Estimates, from a fitted model

Columns: ML-estimated C_11 [GPa]; ML-estimated formation enthalpy [eV/atom]
Hf0.0832Nb0.7488N2 390 -0.63
Ni3Ge0.05Sn0.95 258 -0.24
cubic Fe0.3P0.7 (Fm-3m, No. 225) 369 -0.48
Cu0.74Co0.18Mg0.04Hg0.04Al2S4 107 -1.13
Fe0.72Au0.28 176 0.08
Ta0.02Ti0.98B1.97 661 -1.10
Hf3Zr4C7 475 -1.09
V5SiSn2 243 -0.33
TbCoLa 64 -0.15
Pt0.9Ti0.1 378 -0.34
K2ZnAs2Se5 40.4 -0.69
Mn0.4Al0.6CO3 274 -2.20
Ru0.95Mn0.05 509 0.01
Nb0.9V0.1Ge2 277 -0.34
Cs0.5Mn0.5 19.2 0.11
CaCd(CO3)2 180 -2.03
Li0.95Na0.05YF4 120 -4.06
Ti0.05V0.95 223 -0.04
InB2 339 0.18
Pr0.47N0.53 204 -1.63
Ga2BO4 213 -2.38
Mg0.3Cd0.7Te 55 -0.66
Mg3Al2Ge3O12 273 -2.75
W5GaGe2 426 -0.01
Cs2SeBr6 19.3 -1.08
Ti(WO4)2 151 -2.46
YPb2Al4 109 -0.23
Cu0.98Te0.02 166 -0.02
RbCuF3 72 -2.39
ZrC0.799Ge0.141 378 -1.04
SrTm2CO6 202 -3.23
Mn2.43Ni0.47Ca0.12Al1.98Si3O11.99S0.01 316 -2.93